Estimated by a model fitted to DFT

ML-estimated r2SCAN+rVV10 predicts that a NbPd₃(101)/SnS(100) stack (remark: this method failed a lab check: work of separation) has a W_sep of 2.8 J/m2.